Estimated by a model fitted to DFT

## orthorhombic CaZrO3(001) on an orthorhombic SrHfO3(001) substrate
ML-r2SCAN+rVV10 results
interface separation energy: 3.11 J m-2

## orthorhombic CuTe(001) on a tetragonal Ba3SiO5(112) substrate
ML-r2SCAN+rVV10 results
remark: this method failed a lab check: work of separation
interface separation energy: 0.35 J m-2

## Pm-3m HoTl(100) on Pnma NiGe(001)
ML-r2SCAN+rVV10 results
interface separation energy: 3.19 J m-2

## hexagonal Be(0001) on a rhombohedral Ti5Al2C3(0001) substrate
ML-r2SCAN+rVV10 results
interface separation energy: 4.35 J m-2